crystal & space group & functional & remark & result \\
\hline
AcTc2O8I & P-3m1 & ML-r2SCAN+U+rVV10 & - & bulk modulus K 26 GPa \\
orthorhombic BaIn2O4(101) surface & Pnma & ML-DFT-r2SCAN & - & ionisation energy 4.9 eV \\
tetragonal Ti2Be2Si8C11 & P4mm & ML-DFT-r2SCAN & - & formation energy from the elements -0.3 eV atom⁻¹ \\
orthorhombic Cu2ZnGeSe2S2(100) surface & Fmm2 & ML-r2SCAN+rVV10 & - & specific surface energy 0.7 J/m2 \\
triclinic Ba3MgAl8O16 & P-1 & ML-DFT-HSE06 & without LO-TO splitting & highest-frequency Γ mode without LO–TO splitting 949 cm^-1 \\
a-HfO2 with an AlMg overlayer & - & ML-DFT-r2SCAN & a learned potential made the glass; this method failed a lab check & effective workfunction Φ_eff 3.3 eV \\
tetragonal Na3O(N3) & P4/mbm & ML-DFT-HSE06 & - & predicted energy gap 3.0 eV \\
triclinic C11H12N4O(210) surface & P-1 & ML-DFT-r2SCAN & - & ionisation energy 5.6 eV \\
amorphous 35.4Ta2O5–46.2HfO2–18.5Y2O3 (mol%) & - & ML-r2SCAN with HSE06's shift & a learned potential made the glass; this method failed a lab check & predicted Tauc band gap 4.9 eV \\
tetragonal RbLiHgTe2 & I-4m2 & ML-DFT-HSE06 & - & predicted energy gap 1.4 eV \\
cubic C(100)/cubic Na2Se(111) interface, coincidence cell 2 & - & ML-r2SCAN+rVV10 & this method failed a lab check & W_sep 0.4 J/m2 \\
monoclinic La2AlN3 & C2/c & ML-DFT-r2SCAN & - & elastic shear modulus 67 GPa \\